{"compound": "C18H20N2O14S2", "space_group": "P-1", "method": "ML-r2SCAN+rVV10", "predicted band gap [eV]": 2.8}
{"compound": "Hf3Ge2/AlSb (001) interface", "method": "ML-r2SCAN with HSE06 band edges", "remark": "this method failed a lab check", "electron barrier [eV]": 1.0}